About these data: all values are estimated by a machine-learned model of the named method and are neither calculated nor measured. Some random noise has been added.

Modelling the first-neighbour pair formed by the O_i defect and the W interstitial in zinc-blende ZnTe with ML-HSE06, one finds that the pair binding energy (energy of the isolated neutral defects minus that of the neutral pair) is 3.1 eV.
In the case of Cu substituting for Ca in the first coordination shell of the As_F substitutional defect in fluorite CaF2, the binding energy (neutral pair relative to its separate neutral parts, positive if bound) from ML-HSE06 is 3.06 eV.
Property: binding energy (separated minus paired, all defects neutral); system: a single Te vacancy next to Zn occupying one Te site in monolayer MoTe2; ML-HSE06 value: 0.27 eV.
The pair binding energy that ML-HSE06 assigns to the Cl_O substitutional defect with N on the O sublattice as its nearest neighbour in bixbyite In2O3 (remark: all defects neutral) is 2.29 eV.
The complex binding energy (sum of the two neutral formation energies minus that of the neutral pair) that ML-HSE06 assigns to one Sc atom in an interstitial position and one Mn atom in an interstitial position in adjacent positions in the rutile SnO2 lattice is 0.1 eV.
ML-HSE06 puts the defect-pair binding energy for Se at a site normally held by N and the F_N substitutional defect in adjacent positions in the wurtzite GaN lattice (remark: all defects neutral) at about -0.2 eV.
The short answer is that the ML-HSE06 binding energy (energy released when two neutral defects form a neutral pair) for a complex of Hf substituting for Sc and one Pd atom in place of a host Sc atom at nearest-neighbour separation in bixbyite Sc2O3 is about 1.2 eV.
According to ML-HSE06, the association energy (energy released on pairing, with all species neutral) for substitutional Hf on the Ca site directly beside the Al_Ca substitutional defect in fluorite CaF2 equals 0.08 eV.
The neutral-pair binding energy (positive when the pair is more stable than its separate neutral parts) that ML-HSE06 assigns to the nearest-neighbour configuration of Bi occupying one P site and Zn substituting for Ga in GaP is about 0.3 eV.
In the ML-HSE06 description of the 1NN complex of Ta at an interstitial site with one Ni atom in an interstitial position in BN (P63/mmc), the neutral-pair binding energy is 1.8 eV.
The ML-HSE06 functional places the pairing energy (isolated neutral defects minus neutral pair, positive if bound) for substitutional Te on the O site as a nearest neighbour of Sb on the O sublattice in TiO2 (P42/mnm) at 0.5 eV.
In the ML-HSE06 description of a defect pair in GaSb (F-43m) with Re substituting for Ga next to Zr at an interstitial site (remark: all defects neutral), the pairwise binding energy is 1.9 eV.
Going by ML-HSE06, the pairwise binding energy for Cl at a site normally held by Sb and the F_i defect in adjacent positions in the GaSb lattice (remark: all defects neutral) should be about 1.8 eV.
The ML-HSE06 data give the binding energy (neutral pair relative to its separate neutral parts, positive if bound) for a defect pair in GeO2 (P42/mnm) with a single W atom replacing Ge next to interstitial Fe as 2.0 eV.
Applied to an extra Na atom between lattice sites and a single Bi atom replacing P in adjacent positions in the GaP (F-43m) lattice, ML-HSE06 gives the complex binding energy (sum of the two neutral formation energies minus that of the neutral pair) as 0.4 eV.
The entry for an interstitial Au atom in the first coordination shell of a single B interstitial in BAs (F-43m) records the ML-HSE06 binding energy (separated minus paired, all defects neutral) as 2.2 eV.
